Surrogate-model predictions

crystal & symmetry & system & functional & remark & result \\
\hline
CoSi2 & Fm-3m & Cr migration by the vacancy mechanism, fluorite-type, on Co's site, paired with a vacancy of Co & ML-predicted r2SCAN & - & migration barrier 2.48 eV \\
hexagonal GaN & - & Si–I defect pair (Si(Ga)–I(N)) & ML-estimated HSE06 & shallow levels aren't counted & (3+/+) charge transition level below the CBM 0.98 eV \\
zinc-blende GaP & F-43m & Ca on Ga's site next to a vacancy of Ga & ML-HSE06 & - & binding energy E_b for (Ca(Ga)–v(Ga)) (q = -1) from Ca(Ga) (q = -1) + v(Ga) (q = 0) (positive means attraction) 0.72 eV \\
beta-Si₃N₄ & - & Te–P defect pair (Te(N)–P(Si)) & surrogate HSE06 & - & binding energy E_b for (P(Si)–Te(N)) (q = 0) from P(Si) (q = -1) + Te(N) (q = +1) (positive means attraction) 2.4 eV \\
θ-Al₂O₃ & C2/m & Y–Mg defect pair (Y(Al)–Mg(Al)) & ML-HSE06 & - & binding energy E_b for (Mg(Al)–Y(Al)) (q = 0) from Mg(Al) (q = 0) + Y(Al) (q = 0) (positive means attraction) 0.37 eV \\
monoclinic HfO₂ & - & N–Fe defect pair (N(O)–Fe(Hf)) & ML-estimated HSE06 & - & binding energy E_b for (Fe(Hf)–N(O)) (q = -2) from Fe(Hf) (q = -1) + N(O) (q = -1) (positive means attraction) -0.2 eV \\
Rh & Fm3̄m & v(Rh)-mediated Ga(Rh) diffusion, fcc & ML-predicted r2SCAN & - & migration barrier 1.76 eV \\
monoclinic ZrO2 & P21/c & Sc on Zr's site next to Zr on O's site & ML-estimated HSE06 & shallow levels aren't counted & (3+/+) charge transition level above the VBM 3.3 eV \\
wurtzite ZnO & P6₃mc & F–Na defect pair (Fᵢ–Na(Zn)) & surrogate HSE06 & shallow levels aren't counted & (-/2-) charge transition level above the VBM 1.3 eV \\
BAs & F4̄3m & Ni hopping between interstitial positions, zinc-blende, charge state +2 & ML-predicted r2SCAN & - & migration barrier 1.87 eV \\
beta-Ga₂O₃ & C2/m & Re–La defect pair (Re(Ga)–La(Ga)) & estimated HSE06 & shallow levels aren't counted & (2+/+) charge transition level above the VBM 2.5 eV \\
tungstenite (WS₂) & P6₃/mmc & O–B defect pair (O(S)–B(W)) & estimated HSE06 & - & binding energy E_b for neutral defects (positive means attraction) 0.16 eV \\
ZrSiO₄ & I4₁/amd & Fe hopping between interstitial positions, zircon-type, charge state +1 & ML-r2SCAN & - & migration barrier 0.44 eV \\
4H-SiC & P63mc & Ru on Si's site next to interstitial Na & ML-predicted HSE06 & shallow levels aren't counted & (3+/2+) charge transition level above the VBM 0.35 eV \\
alpha-quartz SiO2 & P3221 & Y on Si's site next to interstitial Na & ML-predicted HSE06 & - & binding energy E_b for (Y(Si)–Naᵢ) (q = +1) from Y(Si) (q = 0) + Naᵢ (q = +1) (positive means attraction) 0.7 eV \\
w-AlN & - & As–As defect pair (As(N)–As(Al)) & surrogate HSE06 & - & binding energy E_b for (As(Al)–As(N)) (q = +2) from As(Al) (q = +2) + As(N) (q = 0) (positive means attraction) 0.89 eV \\